formula, space group, method, result
I4/mcm Hf2Si(001) on Fd-3m MgAl2O4(100), -, ML-r2SCAN+rVV10, shortest distance across 2.07 Å
SRu2Pt3, P-3m1, ML-r2SCAN, resistivity times mean free path along worst axis 22.6 ×10⁻¹⁶ Ω m²